Output of a DFT surrogate for known or invented materials:

With ML-r²SCAN+rVV10 with HSE06 band edges, we obtain for a substitutional Ga impurity at the Sn site (Ga_Sn) in stannic sulfide (R-3m) (under the most favorable growth conditions for the defect) (remark: further charges may be stable) a formation energy with the Fermi level at midgap of 1.1 eV.